These calculated values have been blurred a little, so none is exact

Calculations on the +2 state of interstitially diffusing Mo in Al2O3 in R-3c (corundum, unpaired electrons: 2) with approximate HSE06 (remark: 1 of the search's elastic bands or relaxations gave no result, which could hide a lower path) yield an activation energy for migration (along [0 0 1]) of 3.75 eV.

With approximate HSE06, we obtain for N on O's site next to a vacancy of O in monoclinic HfO2 a binding energy at E_F = the conduction band's bottom of -0.1 eV.

With approximate HSE06, we obtain for Ge substituting for Ga next to interstitial F in wurtzite GaN (remark: F_i can rearrange into a lower defect) a binding energy when E_F lies at the conduction band's bottom of 0.53 eV.

With approximate HSE06, we obtain for N on O's site next to Ta on Zr's site in monoclinic ZrO2 a binding energy (positive if they attract) (N_O(+4) + Ta_Zr(+1) → N_O–Ta_Zr(+5)) of -0.69 eV.